Estimated by a model fitted to DFT

When MoO3 (100) (Pnma) on NbFeSb (100) (F-43m) is calculated with ML-predicted r²SCAN+rVV10, the work of separation is 2.1 J/m².